{"formula": "Ga2CoY6", "sg": "P-62m, hexagonal", "xc": "ML-r2SCAN", "energy of formation [eV/atom]": -0.3}
{"formula": "Ba7Sc14Ag21GeW", "sg": "P1, triclinic", "xc": "ML-r2SCAN+rVV10", "shear modulus [GPa]": 18}
{"formula": "DyRbS2", "sg": "R-3m, rhombohedral", "case": "lutetium replacing dysprosium (LuDy)", "xc": "ML-DD-RSH-CAM", "remark": "further charges may be stable; 4f levels left out", "transition level above valence band (+1/0) [eV]": 0.4}
{"formula": "MoSr2O5", "sg": "C2/m, monoclinic", "xc": "ML-r2SCAN+U", "energy of formation [eV/atom]": -2.7}
{"formula": "Y2GeP (111)", "sg": "Cmcm, orthorhombic", "xc": "ML-RPBE", "adsorption energy of OH by RPBE [eV]": -1.3}
{"formula": "Lu6Mg2Ge22Pd3Pt3Rh", "sg": "Pmm2", "xc": "ML-r2SCAN", "plasma frequency [eV]": 3.5}
{"formula": "AlK3N2", "sg": "P-1, triclinic", "case": "nitrogen on the aluminum site (NAl), at the allowed chemical potentials that minimize its formation energy", "xc": "ML-r2SCAN+rVV10 with HSE06 band edges", "remark": "further charges may be stable", "formation energy with Fermi level in mid gap [eV]": 2.4}
{"formula": "HfTiAsP", "sg": "P-3m1", "xc": "ML-r2SCAN", "plasma frequency [eV]": 2.6}
{"formula": "Tl3Mn2Li2NaCl12", "sg": "P1, triclinic", "xc": "ML-r2SCAN+U+rVV10", "hole mass [m_e]": 2.5}
{"formula": "glassy Co73Al16Ge11", "xc": "ML-r2SCAN", "remark": "a learned potential made the glass", "density [g/cm³]": 7.8}
{"formula": "HfO2-TiO2-La2O3-B2O3 glass (27.4 mol% TiO2, 10.7 mol% La2O3 and 8.3 mol% B2O3, balance HfO2)", "xc": "ML-r2SCAN with HSE06's shift", "remark": "a learned potential made the glass; this method failed a lab check", "estimated Tauc gap [eV]": 4.4}
{"formula": "Se3Co4Ge4", "sg": "I-43m, cubic", "xc": "ML-r2SCAN", "estimated band gap [eV]": 0.3}
{"formula": "NiSi2(111)/α-In2Se3 monolayer (tetrahedral In down) contact", "xc": "ML-r2SCAN+rVV10", "unrelaxed work of separation [J/m²]": 0.3}
{"formula": "Ga27YSi26", "sg": "Pm-3m, cubic", "xc": "ML-r2SCAN", "energy of formation [eV/atom]": 0.1}
{"formula": "Ba(110)–scheelite-structured BaWO4(001) interface", "xc": "ML-r2SCAN+rVV10 with HSE06 band edges", "electron barrier [eV]": 0.7}
{"formula": "amorphous Dy2O3 deposited on GaN", "xc": "ML-r2SCAN with hybrid band edges", "remark": "a learned potential made the glass; this method failed a lab check; 4f levels left out", "electron barrier [eV]": 1.2}
{"formula": "Zr0.45Hf0.29La0.26O1.48N0.26 glass", "xc": "ML-r2SCAN", "remark": "a learned potential made the glass", "static dielectric constant": 24}
{"formula": "Pt(001)–molybdenum disilicide-structured WSi2(110) interface", "xc": "ML-r2SCAN+rVV10", "remark": "this method failed a lab check", "work of separation [J/m²]": 5.0}
{"formula": "NiMgSiO4 olivine (100)", "xc": "ML-r2SCAN+U", "ionization energy [eV]": 5.6}
{"formula": "Ta2Cr4Si5", "sg": "Ibam", "xc": "ML-r2SCAN", "shear modulus [GPa]": 126}
{"formula": "Ni2SiTe4", "sg": "I-42m, tetragonal", "xc": "ML-r2SCAN+rVV10", "shear modulus [GPa]": 16}
{"formula": "rock-salt NiO(100) with a cubic Mg2Si(110) overlayer", "xc": "ML-r2SCAN+rVV10", "remark": "this method failed a lab check", "work of separation [J/m²]": 1.2}
{"formula": "Cd2Sr3P2Se2", "sg": "R-3m, rhombohedral", "case": "for T = 300 K", "xc": "ML-r2SCAN+rVV10", "isotopically pure lattice thermal conductivity [W/(m K)]": 4}
{"formula": "hexagonal WS2(0001)/sulvanite-type Cu3TaTe4(110) heterojunction", "xc": "ML-r2SCAN+rVV10 with HSE06 band edges", "valence offset (film less substrate) [eV]": -0.8}